A fitted model's guesses (not calculations).

Within ML-r2SCAN+rVV10, Rb2AgAs (space group No. 63) is found to have an effective mass (holes) of 3.24 m0. ordered Cs3.5K0.5Na7InBr16 (space group No. 12) was studied in ML-r2SCAN+U+rVV10, where its effective mass (holes) equals 7.4 m0. HgGe(TaO4)2 (space group No. 12) was studied in ML-r2SCAN, where its effective mass (holes) equals 2.14 m0. Within ML-r2SCAN+U, CeBrF2 (space group No. 2) is found to have an effective mass (holes) of 34 m0. K3NdGe2O7 (space group P63/mcm) was studied in ML-r2SCAN, where its effective mass (holes) equals 3.12 m0. Within ML-r2SCAN, InO (indium monoxide) (space group No. 92) is found to have an effective mass (holes) of 1.65 m0. Ba2ZnUS6 (space group P21/c) was studied in ML-r2SCAN+rVV10, where its effective mass (holes) equals 1.67 m0. Mg3SeO6 (space group No. 148) was studied in ML-r2SCAN, where its effective mass (holes) equals 5.7 m0.